Neural-network predictions for known or invented materials (not first-principles results)

[ML-r2SCAN+rVV10] Mn(AsF₆)₂ (space group P-1), (100) surface, from the bulk band edges: ionization potential = 9.43 eV
[ML-DFT-r2SCAN] LiGeSbTe₃ (space group P3m1), (11-20) surface, from the bulk band edges: ionization potential = 4.80 eV
[ML-DFT-r2SCAN] Pd₃(AsO₄)₂ (space group P-1), (2-10) surface, from the bulk band edges: ionization potential = 6.49 eV
[ML-DFT-r2SCAN] Cs₃InSb₂ (space group C2/m), (31-1) surface, from the bulk band edges: ionization potential = 2.67 eV
[ML-DFT-HSE06] Na₃Sr₂AlSiP₄₆ (space group C2), (110) surface, from the bulk band edges: ionization potential = 5.39 eV
[ML-r2SCAN+U] Zn₂S₃O₈ (space group P6₃mc), (10-10) surface, from the bulk band edges: ionization potential = 7.73 eV
[ML-r2SCAN+rVV10] Ca₃Al₂P₄ (space group Pnnm), (100) surface, from the bulk band edges: ionization potential = 3.68 eV
[ML-DFT-HSE06] NaK₃BaB₆O₁₂ (space group R-3), (01-12) surface, from the bulk band edges: ionization potential = 6.01 eV